Estimates, from a fitted model

ML-estimated C11 [gigapascals]
NiRuTi = 301
Cu₀.₅₉Fe₀.₄₁ = 171
NdNi2P2C = 257
AlF₆Fe = 81
CdCsF₉K₂Zr = 70
Gd₆MoO₁₂ = 227
Sc₀.₁₅Al₀.₈₅N = 328
ClZn = 36.8